Task: estimate the ML-DFT-r2SCAN result for Sr3MgTi4O12 [C2].
Answer: effective mass of electrons 1.01 m_0

Q: What does ML-DFT-r2SCAN give for Pt3PdCr [C2/m, monoclinic]?
A: The intrinsic resistivity at 300 K is 47 μΩ cm.